A fitted model's guesses for real and hypothetical materials (not first-principles results).

* 2L-GeTe: ML-r²SCAN+rVV10 (remark: this method failed a lab check) work of separation 0.343 J/m²
* 2L-Zr2Te: ML-r²SCAN+rVV10 (remark: this method failed a lab check) work of separation 0.481 J/m²
* 2L-NbCrSe5: ML-r²SCAN+rVV10 (remark: this method failed a lab check) work of separation 0.411 J/m²
* bilayer Cd(OH)2: ML-r²SCAN+rVV10 (remark: this method failed a lab check) work of separation 0.549 J/m²
* bilayer WS2: ML-r²SCAN+rVV10 (remark: this method failed a lab check) work of separation 0.344 J/m²
* 2L-Lu2CBr2: ML-r²SCAN+rVV10 (remark: this method failed a lab check) work of separation 0.240 J/m²
* bilayer TaSe3: ML-r²SCAN+rVV10 (remark: this method failed a lab check) work of separation 0.381 J/m²
* 2L-La2NbBr2: ML-r²SCAN+rVV10 (remark: this method failed a lab check) work of separation 0.269 J/m²
* 2L-RuMnTeO6: ML-r²SCAN+rVV10 (remark: this method failed a lab check) work of separation 0.458 J/m²
* 2L-CuS2I: ML-r²SCAN+rVV10 (remark: this method failed a lab check) work of separation 0.274 J/m²
* 2L-V2CS2: ML-r²SCAN+rVV10 (remark: this method failed a lab check) work of separation 0.401 J/m²
* 2L-DyPS4: ML-r²SCAN+rVV10 (remark: this method failed a lab check) work of separation 0.241 J/m²
* 2L-Mo6RbSe6: ML-r²SCAN+rVV10 (remark: this method failed a lab check) work of separation 0.332 J/m²
* 2L-MnPSe2F: ML-r²SCAN+rVV10 (remark: this method failed a lab check) work of separation 0.278 J/m²
* 2L-ZrAgP2Se6: ML-r²SCAN+rVV10 (remark: this method failed a lab check) work of separation 0.264 J/m²
* 2L-NbRhTe4: ML-r²SCAN+rVV10 (remark: this method failed a lab check) work of separation 0.367 J/m²